# Machine-learning estimates for materials that may not exist

Calculations on a Ti₂Ga contact to c-BN(001) with ML-r2SCAN with HSE06 band edges (remark: this method failed a lab check) yield a Schottky barrier to the conduction band of 2.94 eV. With ML-r²SCAN, we obtain for YHf2PdCu2Al3 in Amm2 an unscreened plasma frequency of 3.23 eV.